compound  space group  system  functional  remark  result
Ba2Zn4Ni3Ag6Ir  Pca21  (010)-oriented surface  ML-r2SCAN meta-GGA  -  E_surf 0.86 J m⁻²
NiPd2Ca2  Ibam  -  ML-r2SCAN meta-GGA  -  resistivity ρ at 300 K 16.7 μΩ·cm
CaLuO(AsO4)  P-1  (310)-oriented surface  ML-r²SCAN+U  -  ionization energy 6.82 eV
amorphous Si20.1Al13.4P1.8O64.7  -  -  ML-r²SCAN with HSE06's shift  a learned potential made the glass; this method failed a lab check  estimated Tauc gap 6.60 eV
CsMg2Cd17InTe2S19  P-31m  temperature: 300  ML-r²SCAN+rVV10  -  isotopically pure average lattice thermal conductivity at 300 K (r2SCAN, BTE) 1.10 W/(m·K)
Ni3Ir/ZrO2, interfacial oxygen 4.5 nm⁻²  -  -  ML-r2SCAN meta-GGA  a learned potential made the glass  work of separation with slabs frozen at the interface geometry 2.57 J m⁻²
MgSiP2  I-42d  Li on Mg's site  ML-HSE06 hybrid DFT  further charges may be stable  (+/0) charge transition level above the VBM 0.09 eV
In0.25Ga0.75As0.0625Sb0.9375/In0.5625Al0.125Ga0.3125As0.25Sb0.75 heterojunction, strained to InAs0.875P0.125 (001)  -  -  ML-HSE06+SOC  this method failed a lab check  ΔEv (first layer relative to the second layer) 0.11 eV
CaTl2S  P4/mmm  -  ML-r²SCAN+rVV10  -  bulk elastic modulus 43.7 GPa
Pa2SnSe2  I4/mmm  -  ML-r2SCAN meta-GGA  -  enthalpy of formation -1.10 eV/atom
ZnMnGa2O6  R3  -  ML-r²SCAN+U  -  effective hole mass 3.5 m₀
Ti8GeSi7  P-1  neutral missing germanium atom, Ge-rich  ML-r2SCAN meta-GGA  -  energy of formation 2.41 eV
Ca2Sc3Cl2O2F7  C2/c  -  ML-r2SCAN meta-GGA  -  isotopically pure average lattice thermal conductivity at 300 K (r2SCAN, BTE) 2.08 W/(m·K)
In0.875Al0.125As0.4375Sb0.5625/In0.375Al0.625As0.875Sb0.125 heterojunction, strained to In0.9375Ga0.0625As (110)  -  -  ML-HSE06+SOC  this method failed a lab check  ΔEc (second layer relative to the first layer) 0.04 eV
BiRuO4  C2/c  at 300 K  ML-r2SCAN meta-GGA  -  kL (no isotope scattering) 5.2 W/(m·K)
film of PtCoO2(11-20) (R-3m) on ZrSiO4(110) (I41/amd)  -  -  ML-r²SCAN+rVV10  this method failed a lab check  W_sep 1.18 J m⁻²
K2Mg2V2PtO10  R3  missing oxygen atom  ML-r²SCAN with HSE06 band edges  further charges may be stable  (+/0) charge transition level above the VBM 2.08 eV
Na5Y3Bi2O10  P-1  -  ML-HSE06 hybrid DFT  -  estimated band gap 3.55 eV
(GdO)(PF6)  P21  (110)-oriented surface  ML-r²SCAN+rVV10  -  E_surf 0.40 J m⁻²
amorphous gallium-germanium-tellurium-selenium (17 at.% Ga, 23 at.% Ge, 53 at.% Te and 7 at.% Se)  -  -  ML-r2SCAN meta-GGA  a learned potential made the glass  zero-frequency dielectric constant 20.9
amorphous Al22.4B17.6O60  -  -  ML-r²SCAN+rVV10  a learned potential made the glass  modulus of elasticity 99 GPa
Ca5Sn2As6  Pbam  Ca migration by the vacancy mechanism, charge: 2, path: the easiest  ML-r²SCAN+rVV10 on a learned potential's paths  -  migration barrier 0.58 eV
Ba5P2Te2  Cmcm  (001)-oriented surface  ML-r²SCAN+rVV10  -  E_surf 0.53 J m⁻²
Ba3Sr3Sb2N2  P63/mmc  K on Ba's site  ML-HSE06 hybrid DFT  further charges may be stable  (0/-) charge transition level above the VBM 0.00 eV